Task: estimate the ML-DFT-r2SCAN result for Y4N2Te3 in P-3m1.
Answer: density 5.64 g cm⁻³

Task: estimate the ML-DFT-r2SCAN result for EuErBe6Co2O12 in P-1, triclinic.
Answer: density 5.73 g cm⁻³

Task: estimate the ML-PBE0 result for SnZr8Ti7O32 in I-4, tetragonal.
Answer: density 5.60 g cm⁻³

Task: estimate the ML-DFT-r2SCAN result for dysprosium(III) tungstate in C2/c, monoclinic.
Answer: density 7.77 g cm⁻³